Estimates, from a fitted model

For each compound: ML-estimated cell parameter a [Å]; ML-estimated formation enthalpy [eV per atom]
tetragonal K2FeTl3S4 (No. 139) = 7.8 -0.77
Li3Cu (Fm-3m) = 5.87 0.00
cubic GdPd2Sn (No. 225) = 6.7 -0.9
cubic AlCr0.4Fe0.6Co2 (No. 225) = 5.71 -0.31
cubic Nd1.6La0.4Ti2O7 (No. 227) = 9.5 -3.6
Tm0.85Tb0.15AgGe (P-62m) = 7.6 -0.66
rhombohedral In2(SiN2)3 (No. 167) = 7.0 -0.8
hexagonal SrBPb (No. 186) = 4.30 -0.33
cubic LaOs4B12 (No. 204) = 6.5 -0.38
Bi2BIO4 (P4/mmm) = 4.61 -1.6
hexagonal Be3Pt7 (No. 194) = 4.22 -0.49
hexagonal SCrGa (No. 194) = 3.73 -0.63
Ce2AsPd2 (P4/mbm) = 7.5 -1.1
cubic CaBi (No. 225) = 5.13 -0.9
rhombohedral Sr3FeIrO6 (No. 167) = 9.3 -2.4
cubic Nb3Ir0.95Au0.05 (No. 223) = 5.21 -0.39
hexagonal Ag3Nb3B2O12 (No. 189) = 8.4 -2.2
VCuO2 (R-3m) = 2.92 -1.9
cubic Sr3Se4 (No. 220) = 8.9 -1.9
Na8SnP4 (Fd-3m) = 10.0 -0.52
tetragonal V2Fe10Pd (No. 139) = 6.06 -0.06
tetragonal Sn5HgSe (No. 123) = 4.56 -0.14
NaP3F13 (P63/mmc) = 8.6 -2.7
Zn0.11Fe0.89Cu2GeSe4 (I-42m) = 5.64 -0.34